# A fitted model's guesses (not first-principles results)

We ran an ML model of a learned potential on a-Te0.55Ge0.37Sb0.08 and found that its mass per unit volume is 5.62 g/cm³.
When a (110) slab of NbHfSr2O6 (#225) is calculated with ML-PBEsol, the surface energy γ is 1.43 J/m^2.
We ran ML-HSE06 on the (010) surface of Sr4BiNbSe8 (Cmmm) (from the bulk band edges) and found that its ionisation energy is 5.03 eV.
When Ti3NbZr2 (#71) is calculated with ML-r²SCAN, the incompressibility is 105 GPa.
We ran ML-r2SCAN+rVV10 with HSE06 band edges on pyrochlore Gd2Ti2O7(110) contacted by orthorhombic Ag3Sn(001) (remark: this method failed a lab check; 4f levels left out) and found that its n-type barrier height is 0.88 eV.
We ran ML-r²SCAN on the crystalline Re/a-HfSiO4 interface (remark: a learned potential made the glass; this method failed a lab check) and found that its gate electrode EWF is 4.65 eV.
When YNdFr2O4 (#12) is calculated with ML-r²SCAN, the incompressibility is 76 GPa.
When Na4PH (#47) is calculated with ML-HSE06, the formation energy per atom is -0.27 eV/atom.
When Mn2Li3O5 (#2) is calculated with ML-HSE06, the high-frequency dielectric constant ε∞ is 4.54.
We ran ML-r2SCAN, quasi-harmonic to first order on HfMgN2 (#141) and found that its r2SCAN-calculated average linear thermal expansivity at T = 300 K is 8.4 ×10⁻⁶ K⁻¹.
When a (110) slab of AgTi3C (#221) is calculated with ML-BEEF-vdW, on RPBE's structures, the adsorption energy ΔE_H calculated with the BEEF-vdW functional is -0.87 eV.
When TiB2 on top of Ge(110) is calculated with ML-r2SCAN with HSE06 band edges (remark: this method failed a lab check), the n-type barrier height is 0.48 eV.
We ran ML-r2SCAN+rVV10 with HSE06 band edges on the cubic CoCr2O4(100)/SiC(110) [F-43m] interface and found that its Ev(CoCr2O4) - Ev(SiC) is -0.59 eV.
We ran ML-r²SCAN on a (10-10) slab of Ti2ZrSr3O9 (#164) and found that its surface energy γ is 1.23 J/m^2.
We ran ML-r²SCAN on largely disordered PbW on amorphous Al2O3 (remark: a learned potential made the glass; this method failed a lab check) and found that its gate electrode EWF is 4.12 eV.
We ran ML-r2SCAN+rVV10 on ordered Cs2Zn0.5Mg0.5SnTe4 (#134) and found that its incompressibility is 19.6 GPa.
We ran ML-r2SCAN+rVV10 with HSE06 band edges on HgWO4(010) [P2/c] contacted by fcc Pt(111) (remark: this method failed a lab check) and found that its n-type barrier height is 0.98 eV.
When the NbGa/a-ZrO2 interface is calculated with ML-r²SCAN (remark: a learned potential made the glass; this method failed a lab check), the gate electrode EWF is 4.07 eV.
We ran ML-HSE06 + SOC on the interface of In0.25Ga0.75As0.125P0.875 with InAlP (In fraction 0.25) on AlAs(001) (remark: this method failed a lab check) and found that its Ec(In0.25Al0.75P) - Ec(In0.25Ga0.75As0.125P0.875) is -0.27 eV.
When a-Si0.51Fe0.49 is calculated with ML-r²SCAN (remark: a learned potential made the glass), the per-atom formation energy is 0.01 eV/atom.
We ran ML-r²SCAN on K2PaNbO6 (P-1) and found that its r2SCAN high-frequency relative permittivity is 4.21.
When the Na2O(110)/Ir(111) interface is calculated with ML-r2SCAN+rVV10 with HSE06 band edges, the n-type barrier height is 1.22 eV.
We ran ML-r²SCAN on HgAg14Mg38Ba7 (#115) and found that its predicted Eg is 0.00 eV.
When P21/c Pd7Se2(100) on C2/c Bi2Se3O10(11-1) is calculated with ML-r2SCAN+rVV10 (remark: this method failed a lab check), the separation work is 0.72 J/m^2.